Surrogate-model predictions

At the ML-hybrid DFT (HSE06) level, the Fe–Ge complex (Fe_i–Ge_C) in cubic diamond (carbon) shows a binding energy (positive if they attract) (Ge_C(0) + Fe_i(0) → Ge_C–Fe_i(0)) of 0.32 eV.
According to ML-predicted hybrid DFT (HSE06), the vacancy–Li complex (V_Sn–Li_Sn) in rutile tin dioxide (#136) has a binding energy (positive if they attract) (Li_Sn(-1) + v_Sn(0) → Li_Sn–v_Sn(-1)) of 2.09 eV.
At the surrogate hybrid DFT (HSE06) level, the Ta–In complex (Ta_Y–In_Y) in bixbyite yttrium oxide shows a binding energy (positive if they attract) (In_Y(-2) + Ta_Y(0) → In_Y–Ta_Y(-2)) of 0.45 eV.
At the ML-estimated hybrid DFT (HSE06) level, the Mn–Fe complex (Mn_i–Fe_i) in diamond cubic silicon (#227) shows a binding energy (positive if they attract) (Fe_i(0) + Mn_i(+1) → Fe_i–Mn_i(+1)) of 0.63 eV.
According to ML-hybrid DFT (HSE06), the vacancy–Mg complex (V_Si–Mg_Si) in sinoite (disilicon dinitride oxide) (remark: shallow levels aren't counted) has a transition level above valence band (0/-1) of 1.82 eV.
At the ML-predicted hybrid DFT (HSE06) level, the F–Fe complex (F_i–Fe_Si) in zinc-blende Si0.5Ge0.5 (#216) (atomically ordered alloy) shows a binding energy (positive if they attract) (Fermi level at the conduction band's bottom) of 0.33 eV.
According to ML-predicted hybrid DFT (HSE06), F on N's site next to interstitial Cl in wurtzite GaN (P63mc) (remark: shallow levels aren't counted) has a transition level above valence band (+3/+1) of 0.8 eV.
At the ML-estimated hybrid DFT (HSE06) level, the Na–Be complex (Na_i–Be_Ga) in beta-gallium oxide (remark: shallow levels aren't counted) shows a transition level above valence band (+1/0) of 0.61 eV.
At the ML-predicted hybrid DFT (HSE06) level, the Cl–Na complex (Cl_i–Na_Mo) in molybdenite (molybdenum disulfide) (#194) shows a binding energy (positive if they attract) (Fermi level at the valence band's top) of 1.61 eV.
At the ML-predicted hybrid DFT (HSE06) level, the W–Fe complex (W_Zr–Fe_Zr) in monoclinic zirconia shows a binding energy (positive if they attract) (Fe_Zr(-2) + W_Zr(-1) → Fe_Zr–W_Zr(-3)) of -0.25 eV.
At the ML-hybrid DFT (HSE06) level, the F–N complex (F_i–N_Ge) in diamond-cubic germanium (#227) (remark: shallow levels aren't counted) shows a transition level above valence band (0/-2) of 0.75 eV.
At the ML-predicted hybrid DFT (HSE06) level, Zr on Al's site next to interstitial vanadium (V, which isn't a vacancy) in alpha-Al2O3 (R-3c) (remark: shallow levels aren't counted) shows a transition level below conduction band (+2/+1) of 3.04 eV.
According to ML-estimated hybrid DFT (HSE06), Cl on O's site next to N on O's site in bixbyite In2O3 (Ia-3) has a binding energy (positive if they attract) (between neutral defects) of 1.27 eV.
According to surrogate DFT (r2SCAN), N interstitial migration in silica (SiO2) (#154) (α-quartz, 1+ charge state) has a migration barrier of 1.41 eV.
At the estimated hybrid DFT (HSE06) level, the C–Cd complex (C_i–Cd_Hf) in baddeleyite-type hafnium oxide (remark: shallow levels aren't counted) shows a transition level above valence band (-1/-2) of 3.7 eV.
According to ML-predicted hybrid DFT (HSE06), Be on Ga's site next to Na on Ga's site in zinc-blende GaSb (F-43m) has a binding energy (positive if they attract) (between neutral defects) of 0.3 eV.
According to ML-hybrid DFT (HSE06), the Re–Ca complex (Re_In–Ca_Ga) in IGZO (InGaZnO4) (#10) (atomically ordered alloy) has a binding energy (positive if they attract) (Ca_Ga(-1) + Re_In(+4) → Ca_Ga–Re_In(+3)) of 1.17 eV.
According to surrogate hybrid DFT (HSE06), the S–Ge complex (S_As–Ge_Al) in B3 aluminum arsenide (remark: shallow levels aren't counted) has a transition level below conduction band (+2/+1) of 0.57 eV.
At the ML-hybrid DFT (HSE06) level, the Na–B complex (Na_i–B_Si) in 4H-silicon carbide shows a binding energy (positive if they attract) (B_Si(-1) + Na_i(+1) → B_Si–Na_i(0)) of 0.93 eV.
At the ML-predicted hybrid DFT (HSE06) level, the H–Cr complex (H_i–Cr_i) in cuprite cuprous oxide (remark: shallow levels aren't counted) shows a transition level above valence band (+1/0) of 1.62 eV.
At the surrogate DFT (r2SCAN) level, the Mo–vacancy pair moving on the Zn sublattice in zinc selenide (ZnSe) (#216) (zinc-blende, 1- charge state) shows a migration barrier of 1.62 eV.
At the ML-predicted hybrid DFT (HSE06) level, F on O's site next to Ga on O's site in rutile GeO2 (P42/mnm) shows a binding energy (positive if they attract) (F_O(+1) + Ga_O(+1) → F_O–Ga_O(+2)) of 0.17 eV.
According to estimated DFT (r2SCAN), the Mo–vacancy pair moving on the Zn sublattice in zinc telluride (ZnTe) (#216) (zinc-blende, 2+ charge state) has a migration barrier of 1.71 eV.
At the ML-estimated hybrid DFT (HSE06) level, C on Zr's site next to interstitial Li in HfZrO4 (Pc) (an ordered alloy) shows a binding energy (positive if they attract) (C_Zr(+1) + Li_i(+1) → C_Zr–Li_i(+2)) of 0.99 eV.